{"compound": "In3Ge3Te5", "space_group": "P1", "method": "ML-r²SCAN+rVV10", "absorption cross section per unit volume of a small sphere in water from 700 to 1350 nm [μm²/μm³]": 2.54}
{"compound": "Y4Ge2Al5", "space_group": "P2/m", "method": "ML-DFT (r2SCAN)", "absorption cross section per unit volume of a small sphere in water from 700 to 1350 nm [μm²/μm³]": 5.96}
{"compound": "BaCo2GeP", "space_group": "I4mm", "method": "ML-DFT (r2SCAN)", "absorption cross section per unit volume of a small sphere in water from 700 to 1350 nm [μm²/μm³]": 7.02}
{"compound": "TiIrNiAl", "space_group": "F-43m", "method": "ML-DFT (r2SCAN)", "absorption cross section per unit volume of a small sphere in water from 700 to 1350 nm [μm²/μm³]": 4.45}
{"compound": "TiFeIrGa", "space_group": "F-43m", "method": "ML-DFT (r2SCAN)", "absorption cross section per unit volume of a small sphere in water from 700 to 1350 nm [μm²/μm³]": 1.89}
{"compound": "LaScNi4SnGeP2", "space_group": "Cm", "method": "ML-DFT (r2SCAN)", "absorption cross section per unit volume of a small sphere in water from 700 to 1350 nm [μm²/μm³]": 5.60}
{"compound": "Hf3SbC2", "space_group": "I-4m2", "method": "ML-DFT (r2SCAN)", "absorption cross section per unit volume of a small sphere in water from 700 to 1350 nm [μm²/μm³]": 5.77}
{"compound": "Rh2AgGa", "space_group": "Im-3m", "method": "ML-DFT (r2SCAN)", "absorption cross section per unit volume of a small sphere in water from 700 to 1350 nm [μm²/μm³]": 6.39}
{"compound": "Ba8Ca", "space_group": "I4/mmm", "method": "ML-DFT (r2SCAN)", "absorption cross section per unit volume of a small sphere in water from 700 to 1350 nm [μm²/μm³]": 8.00}
{"compound": "Zr2Cu2Sn5Bi7", "space_group": "P4/mbm", "method": "ML-DFT (r2SCAN)", "absorption cross section per unit volume of a small sphere in water from 700 to 1350 nm [μm²/μm³]": 2.92}
{"compound": "Zr5Ga2Bi", "space_group": "I4/mcm", "method": "ML-DFT (r2SCAN)", "absorption cross section per unit volume of a small sphere in water from 700 to 1350 nm [μm²/μm³]": 6.65}
{"compound": "La2RhAu3", "space_group": "Pmm2", "method": "ML-DFT (r2SCAN)", "absorption cross section per unit volume of a small sphere in water from 700 to 1350 nm [μm²/μm³]": 6.64}
{"compound": "Hf4AuC2As", "space_group": "P-6m2", "method": "ML-DFT (r2SCAN)", "absorption cross section per unit volume of a small sphere in water from 700 to 1350 nm [μm²/μm³]": 6.65}
{"compound": "VFe7B16Ru8", "space_group": "C2/m", "method": "ML-DFT (r2SCAN)", "absorption cross section per unit volume of a small sphere in water from 700 to 1350 nm [μm²/μm³]": 4.17}
{"compound": "Mg3ZrIr4", "space_group": "Im-3m", "method": "ML-DFT (r2SCAN)", "absorption cross section per unit volume of a small sphere in water from 700 to 1350 nm [μm²/μm³]": 7.03}
{"compound": "LaMg4ScGa6Rh4", "space_group": "Pmmm", "method": "ML-DFT (r2SCAN)", "absorption cross section per unit volume of a small sphere in water from 700 to 1350 nm [μm²/μm³]": 5.66}
{"compound": "CaIrSn", "space_group": "Pnma", "method": "ML-DFT (r2SCAN)", "absorption cross section per unit volume of a small sphere in water from 700 to 1350 nm [μm²/μm³]": 6.39}
{"compound": "Sr2Ir5B4", "space_group": "Fmmm", "method": "ML-DFT (r2SCAN)", "absorption cross section per unit volume of a small sphere in water from 700 to 1350 nm [μm²/μm³]": 4.82}
{"compound": "NiPdIr2", "space_group": "I-4m2", "method": "ML-DFT (r2SCAN)", "absorption cross section per unit volume of a small sphere in water from 700 to 1350 nm [μm²/μm³]": 1.89}
{"compound": "LaZn2Zr2", "space_group": "P4/nmm", "method": "ML-DFT (r2SCAN)", "absorption cross section per unit volume of a small sphere in water from 700 to 1350 nm [μm²/μm³]": 4.62}
{"compound": "Ca3Ga2Si2", "space_group": "Immm", "method": "ML-DFT (r2SCAN)", "absorption cross section per unit volume of a small sphere in water from 700 to 1350 nm [μm²/μm³]": 5.51}
{"compound": "Ca3MoAs2", "space_group": "R-3m", "method": "ML-r²SCAN+rVV10", "absorption cross section per unit volume of a small sphere in water from 700 to 1350 nm [μm²/μm³]": 6.38}
{"compound": "Mg4Rh2Ga3", "space_group": "C2/m", "method": "ML-DFT (r2SCAN)", "absorption cross section per unit volume of a small sphere in water from 700 to 1350 nm [μm²/μm³]": 5.33}
{"compound": "Sr3Ca3RhPd2", "space_group": "P321", "method": "ML-DFT (r2SCAN)", "absorption cross section per unit volume of a small sphere in water from 700 to 1350 nm [μm²/μm³]": 7.06}
{"compound": "Ag3Au12In", "space_group": "P-6m2", "method": "ML-DFT (r2SCAN)", "absorption cross section per unit volume of a small sphere in water from 700 to 1350 nm [μm²/μm³]": 1.24}
{"compound": "Zr3AgN", "space_group": "R-3c", "method": "ML-DFT (r2SCAN)", "absorption cross section per unit volume of a small sphere in water from 700 to 1350 nm [μm²/μm³]": 4.98}
{"compound": "Sc2MoCr", "space_group": "R-3m", "method": "ML-DFT (r2SCAN)", "absorption cross section per unit volume of a small sphere in water from 700 to 1350 nm [μm²/μm³]": 4.68}
{"compound": "Pd5AuBi4", "space_group": "I4", "method": "ML-DFT (r2SCAN)", "absorption cross section per unit volume of a small sphere in water from 700 to 1350 nm [μm²/μm³]": 3.29}
{"compound": "Ta4TiGa2Fe", "space_group": "P1", "method": "ML-DFT (r2SCAN)", "absorption cross section per unit volume of a small sphere in water from 700 to 1350 nm [μm²/μm³]": 4.14}
{"compound": "MgNiZn2", "space_group": "I4/mmm", "method": "ML-DFT (r2SCAN)", "absorption cross section per unit volume of a small sphere in water from 700 to 1350 nm [μm²/μm³]": 5.38}
{"compound": "Gd2Ni2Al", "space_group": "Immm", "method": "ML-DFT (r2SCAN)", "absorption cross section per unit volume of a small sphere in water from 700 to 1350 nm [μm²/μm³]": 5.44}
{"compound": "Sr4MgIn5Ag7", "space_group": "P4/mbm", "method": "ML-DFT (r2SCAN)", "absorption cross section per unit volume of a small sphere in water from 700 to 1350 nm [μm²/μm³]": 4.21}